Approximate values: calculated results with some random noise added.

The entry for the Si_Al–Ga_Al pair in aluminium nitride records the approximate HSE transition level below conduction band (+1/-1) as about 0.53 eV.
The table lists the approximate HSE transition level below conduction band (0/-2) for the Si_Hf–Ca_Hf pair in baddeleyite-type hafnium(IV) oxide (remark: the host may rearrange around Ca_Hf–Si_Hf(0)) as 4.45 eV.
The short answer is that the approximate PBE0 transition level below conduction band (+1/0) for the Mo_In–Mg_In pair in bixbyite diindium trioxide (Ia-3) (remark: at or just beyond a band edge in HSE06) is 0.26 eV.
Note on the V_O–Nb_Zr pair in monoclinic zirconium(IV) oxide (P2_1/c): transition level below conduction band (-1/-2) with approximate HSE is about 0.0 eV.
For a Nb_Zr center in monoclinic zirconium(IV) oxide (P2_1/c), we find the approximate HSE transition level below conduction band (+1/0) to be 1.78 eV.
Evaluating the transition level below conduction band (+1/0) for the V_O–B_Si pair in disilicon dinitride oxide (Cmc2_1) with approximate HSE gives about 3.3 eV.
Based on approximate HSE, the transition level below conduction band (+2/0) for C on O's site next to a vacancy of O in HfZrO4 (Pc, an ordered alloy) is estimated at 2.8 eV.
Approximate HSE | the Li_i–Lu_Hf pair in monoclinic hafnium(IV) oxide (remark: some electrons of Lu_Hf–Li_i(-1) may be the host's own; some electrons of Lu_Hf–Li_i(-2) may be the host's own) | transition level below conduction band (-1/-2) | about 0.17 eV
Approximate HSE transition level below conduction band (+2/0) for the H_i–Zr_Sc pair in cubic scandium sesquioxide: about 2.44 eV.
Approximate HSE transition level below conduction band (-1/-2) for a V_Ge center in zinc blende Si0.5Ge0.5 (F-43m, ordered alloy phase) (remark: v_Ge(-1) can rearrange into a lower defect; v_Ge(-2) can rearrange into a lower defect): about 0.48 eV.
The approximate HSE data give the transition level below conduction band (0/-2) for interstitial F next to interstitial F in InGaZnO4 (P2/m, an ordered alloy) as 0.2 eV.
Approximate HSE puts the transition level below conduction band (-3/-5) for the O_i–Ge_La pair in A-lanthanum sesquioxide (remark: the host may rearrange around Ge_La–O_i(-3); some electrons of Ge_La–O_i(-5) may be the host's own; the host may rearrange around Ge_La–O_i(-5)) at about 0.39 eV.
Modelling the V_Zn–P_Te pair in zinc telluride (remark: P_Te–v_Zn can rearrange into a lower defect) with approximate HSE, one finds that the transition level below conduction band (-1/-2) is about 1.4 eV.
For the V_O–Zn_Cu pair in cuprite (red copper oxide), the approximate HSE transition level below conduction band (0/-1) is -0.3 eV.
In the case of the O_N–Ga_Al pair in aluminium nitride, the transition level below conduction band (+1/-1) from approximate HSE is about 1.41 eV.
Approximate HSE predicts the transition level below conduction band (-1/-2) for the V_Al–Hf_Al pair in theta-aluminum(III) oxide (C2/m) to be about 4.9 eV.
The transition level below conduction band (+2/+1) obtained with approximate HSE for La on Hf's site next to Y on Hf's site in HfO2 (Pca21) (remark: the host may rearrange around La_Hf–Y_Hf(+2); the host may rearrange around La_Hf–Y_Hf(+1)) is 5.26 eV.
